At the ML-r²SCAN+rVV10 level, an isolated Hf solute atom in P (R-3m) shows a solution enthalpy referenced to the pure solute element of -0.6 eV.